| Crystal | Space group | Case | Functional | Remark | Result |
|---|---|---|---|---|---|
| BaMgOTe | P63mc | Al on Mg's site | an ML model of the study of a defect (r²SCAN, against HSE06's band edges, with one trapped carrier's self-interaction removed) | further charges may be stable | defect formation energy at mid-gap under the most favorable growth conditions 0.76 eV |
| KLiZn2O3 | P42/mnm | at 300 K | ML-r2SCAN | - | lattice thermal conductivity κl in the absence of isotopic disorder 4.1 W m⁻¹ K⁻¹ |
| Rb7Au3O8 | P-1 | - | ML-r2SCAN | - | average electron effective mass 3.3 m_0 |
| KTlPb2Br6 | R3 | - | ML-r²SCAN+rVV10 | - | average electron effective mass 1.05 m_0 |
| Ta(110)/Cu2O(111) | - | - | ML-r²SCAN+rVV10 | this method failed a lab check | work per unit area to separate the interface into two free surfaces 4.21 J/m² |
| Ti2Zn3 | C2/m | (0 0 1) surface plane | ML-PBEsol | - | electron work function 4.35 eV |
| Ti8GeBi2 | C2/m | - | ML-r2SCAN | - | plasma energy ħω_p 1.19 eV |
| Ba0.5Pb0.5Hf0.75Ti0.25O3/KTaO3 heterojunction on KTa0.75Nb0.25O3(001) | - | - | an ML model of a dielectric-dependent hybrid + spin-orbit coupling | this method failed a lab check | band offset CBM(KTaO3) − CBM(Ba0.5Pb0.5Hf0.75Ti0.25O3) -0.69 eV |
| La3LuP12O36 | Cc | - | ML-r2SCAN | - | formation enthalpy -2.72 eV per atom |
| Ba4IrSn | C2/c | (1 1 -1) surface plane | ML-r2SCAN | - | γ_surf 0.39 J/m² |
| ZnNiScO4 | Pmmn | Zn(Sc), in the growth that favours it most | ML-r²SCAN with HSE06 band edges | further charges may be stable | formation energy with the Fermi level at midgap 0.91 eV |
| PbCd2Cl8 | I-42m | - | ML-HSE06 | - | predicted E_gap 2.03 eV |
| CuNi6Ru2 | C2/m | - | ML-r2SCAN | - | formation enthalpy 0.10 eV per atom |
| MnRhPdPt | Pmmm | Rh_Pd + Pd_Rh antisite pair, charge: 0 | ML-r2SCAN | - | swap energy ΔE_swap for two nearby atoms 0.05 eV |
| PtTi15O32 | P1 | (-111) surface | ML-r2SCAN | - | γ_surf 1.09 J/m² |
| amorphous arsenic-antimony-tellurium-selenium (50 at.% As, 3 at.% Sb, 23 at.% Te and 24 at.% Se) | - | - | ML-r²SCAN+D3 | a learned potential made the glass | formation energy per atom 0.07 eV per atom |
| SrRhSi | Pnma | - | ML-r2SCAN | - | electron-phonon resistivity at 300 K 51 μΩ cm |
| N12H10Ho2O16 | P-1 | Se(O) | ML-r²SCAN+rVV10 with HSE06 band edges | further charges may be stable; 4f levels left out | acceptor level (0/-) above Ev 3.62 eV |
| InTi in contact with a-ZrO2, with 7 O/nm² at the interface | - | - | ML-r2SCAN | a learned potential made the glass; this method failed a lab check | effective work function 3.90 eV |
| AlP/SiGe (Ge fraction 0.21875) heterojunction on GaAs(001) | - | - | ML-HSE06 + spin-orbit coupling | this method failed a lab check | band offset CBM(Si0.78125Ge0.21875) − CBM(AlP) -0.07 eV |
| I41/amd BaCu2O2(100) on R3m InSe(0001), fit 2 | - | - | ML-r²SCAN+rVV10 with HSE06 band edges | - | band offset VBM(BaCu2O2) − VBM(InSe) 0.61 eV |
| amorphous In-Al-Zr-O (cation ratio In:Al:Zr = 67:19:14) | - | - | ML-r²SCAN+rVV10 | a learned potential made the glass | mass per unit volume 6.06 g/cc |
| Mg3Nb2O8 | C2/m | (010) surface, from the bulk band edges | ML-HSE06 | - | ionization energy 7.90 eV |
| La2ScAu3Si4 | P-4m2 | - | ML-r2SCAN | - | formation enthalpy -0.74 eV per atom |